# Neural-network predictions for known or invented materials (not calculations)

ML-r2SCAN+rVV10 with HSE06 band edges gives a cubic MgAl₂O₄ (110)/cubic Rb₂O (100) junction a valence offset (film less substrate) of -4.22 eV.
ML-r2SCAN+rVV10 with HSE06 band edges predicts that the Cr (110)/TiO2-terminated SrTiO₃ (001) interface has an electron barrier of 0.00 eV.
ML-r²SCAN gives a LaCu₂/BeTe (110) stack an interface energy of -1.10 J/m².
ML-r2SCAN+rVV10 gives Lu₃BiO₄F₄ (Pmm2) a mean electron effective mass of 0.99 m_e.
ML-r2SCAN+rVV10 with HSE06 band edges predicts that 1L GaTe supported on Zn (0001) (remark: this method failed a lab check) has an electron barrier of 0.61 eV.
an ML model of a dielectric-dependent hybrid with spin–orbit coupling gives β-Al0.25In0.5Ga1.25O3/β-AlGaO3 on β-Al0.25Ga1.75O3(−201) (remark: this method failed a lab check) an electron barrier from the first layer into the second of 0.95 eV.
ML-r²SCAN gives the (001) facet of YSc₇As₂ (I4/mmm) a work function of 2.98 eV.
ML-r2SCAN+rVV10 gives amorphous Co₅₇H₁₉Se₂₄ (density 2.475 g/cm³) (remark: a learned potential made the glass) a Young's modulus of 116 GPa.
ML-r2SCAN+rVV10 gives a neutral bromine vacancy in ScTaHg₂Br₂Cl₂O₂ (C2) (Br-rich) a formation energy of 3.23 eV.
ML-r2SCAN+rVV10 predicts that amorphous Ta₂O₅-doped TiO₂ (18.3 mol% Ta₂O₅) (remark: a learned potential made the glass) has a density of 5.38 g/cm³.
ML-r2SCAN+rVV10 gives P₃H₇PdC₃S₃ (Pmm2) a shear modulus of 8.9 GPa.
ML-r2SCAN+rVV10 gives SiP₂Se₆ (R3) a bulk modulus of 25.6 GPa.